monoclinic Sr₆As₂PBr₃ in C2/m by ML-r²SCAN+rVV10 => m_e* 0.45 mₑ
monoclinic AlCdKP₂ in P2/m by ML-r2SCAN => m_e* 0.36 mₑ
tetragonal HeSr₃Al₂O₆ in I4/mmm by ML-HSE06 with spin-orbit coupling where it matters, over all directions => m_e* 0.58 mₑ
TbI3 in Cmcm by ML-r²SCAN+rVV10 => m_e* 0.80 mₑ
rhombohedral SnCdLiNaCl₈ in R3 by ML-r²SCAN+U+rVV10 => m_e* 1.00 mₑ
rhombohedral WNb₂Sr₄O₁₂ in R-3m by ML-HSE06 with spin-orbit coupling where it matters, over all directions => m_e* 1.13 mₑ
hexagonal InCa₃N₃ in P6₃/m by ML-r2SCAN => m_e* 0.251 mₑ
BaSiTeO6 in P312 by ML-r2SCAN => m_e* 0.60 mₑ
Ag2PoBr4 in I4/m by ML-r²SCAN+rVV10 => m_e* 1.07 mₑ
CsKBaBe2F8 in C2/c by ML-r2SCAN => m_e* 0.54 mₑ
CuV13Mo14O77 in P1 by ML-r²SCAN+rVV10 => m_e* 9.0 mₑ
cubic NpZnCs₂Br₆ in Fm-3m by ML-r²SCAN+U => m_e* 3.3 mₑ
rhombohedral HgRa₂Rb₂Te₆ in R3 by ML-r²SCAN+rVV10 => m_e* 0.52 mₑ
tetragonal Cd₃Mg₂Er₂S₈ in P4/mbm by ML-r2SCAN => m_e* 0.37 mₑ
rhombohedral HgSi₈S in R3m by ML-r²SCAN+rVV10 => m_e* 0.31 mₑ
triclinic CoVAs₂O₈F₂ in P-1 by ML-r²SCAN+U => m_e* 4.5 mₑ
monoclinic Mn₂ZnGe₄O₁₂ in C2 by ML-r²SCAN+U => m_e* 1.88 mₑ
Ba6SnSb4O18 in R-3m by ML-r2SCAN => m_e* 0.34 mₑ
C16H12FeN8 in Cc by ML-r²SCAN+rVV10 => m_e* 8.0 mₑ
triclinic HAu₂C₅O in P-1 by ML-r²SCAN+rVV10 => m_e* 0.64 mₑ
triclinic Be₁₆Mg₄Te₁₅As₂S₈ in P1 by ML-r²SCAN+rVV10, without spin-orbit coupling, over all directions => m_e* 0.74 mₑ
Pb2ZrGeO6 in R3m by ML-r2SCAN => m_e* 0.34 mₑ
tetragonal NiBa₂N₂ in I4/mmm by ML-r2SCAN => m_e* 1.54 mₑ
monoclinic Au₂CaGeSe₂O₂ in C2 by ML-r²SCAN+rVV10 => m_e* 0.45 mₑ
Cs3Mo2O7Cl in P63/mmc by ML-r2SCAN => m_e* 9.3 mₑ
tetragonal ScInP₂O₈ in I-4m2 by ML-r2SCAN => m_e* 0.57 mₑ
monoclinic YI₂·2H₂O in C2/m by ML-r²SCAN+U+rVV10 => m_e* 1.21 mₑ
monoclinic BaSeO₆S in P2₁ by ML-r2SCAN => m_e* 3.0 mₑ
monoclinic Ti₃Mn₅Ca₇SrO₂₄ in Cm by ML-r²SCAN+U => m_e* 0.52 mₑ
rhombohedral Rb₂PuLa₂O₆ in R-3m by ML-r2SCAN => m_e* 14.7 mₑ
tetragonal TiMgAg₂S₄ in I-4 by ML-r²SCAN+rVV10 => m_e* 1.33 mₑ
RbSr3Tl2I9 in P-1 by ML-r²SCAN+rVV10 => m_e* 0.93 mₑ